We used a machine-learned model to estimate what the named method would give for every value below; these are not calculations or measurements. Some random noise has been added.

Applied to the amorphous Sc0.8Y0.2O1.5/Si(001) heterointerface hosting one Ru atom in an interstitial position (remark: an idealized interface; a learned potential made the glass), surrogate r2SCAN gives the dopant segregation energy (best interface site relative to the semiconductor interior, negative if the interface is preferred) as -0.1 eV.
Result for substitutional Be at the plane of contact between Yb and Si(111) (remark: an idealized interface), surrogate r2SCAN level, best-site segregation energy: about -1.1 eV.
Within surrogate r2SCAN, the dopant segregation energy for interstitial Al at the interface that Ge(110) forms with YIn (remark: an idealized interface) comes to -2.66 eV.
Q: What is the surrogate r2SCAN dopant segregation energy (positive if the dopant prefers the semiconductor interior to every interface site) for the MoN/Si(001) heterointerface hosting Bi occupying one Si site (remark: an idealized interface)? A: -0.6 eV.
At the surrogate r2SCAN level, the interface segregation energy (referenced to the dopant inside the semiconductor, negative if the best interface site attracts it) for the Sn-on-Si substitution placed at the Ca5Ge3-on-Si(001) interface (remark: an idealized interface) is about -0.9 eV.
Our surrogate r2SCAN estimate of the minimum segregation energy (interface minus semiconductor interior, at the most favourable site) for a single Pt interstitial at the Hf/SiGe(001) interface (remark: an idealized interface) is -3.3 eV.
Estimated interface segregation energy (referenced to the dopant inside the semiconductor, negative if the best interface site attracts it) for interstitial Zn at the interface that Si(001) forms with TaRh3 (relaxed from COD 1537859) (remark: an idealized interface) (surrogate r2SCAN): about -2.2 eV.
Within the surrogate r2SCAN approximation, the interfacial segregation energy (energy at the preferred interface site, taking the semiconductor interior as zero) for an interstitial Nb atom at the buried interface of amorphous Sc0.9Hf0.1O1.55-covered Si(001) (remark: an idealized interface; a learned potential made the glass) takes the value 0.4 eV.
[surrogate r2SCAN] The dopant segregation energy for an interstitial S atom where K meets Si(001) (remark: an idealized interface) is -5.40 eV.
